compound	functional	remark	result
PbSn0.5Ti0.5O3/YAl0.5Lu0.5O3 heterojunction on a (001) SrHf0.25Ge0.75O3 substrate	an ML model of a dielectric-dependent hybrid + spin-orbit coupling	this method failed a lab check	CBO (YAl0.5Lu0.5O3 − PbSn0.5Ti0.5O3) 3.21 eV
KTa0.5Sb0.5O3/NaSbO3 on NaNbO3(001)	an ML model of a dielectric-dependent hybrid + spin-orbit coupling	this method failed a lab check	CBO (NaSbO3 − KTa0.5Sb0.5O3) -2.26 eV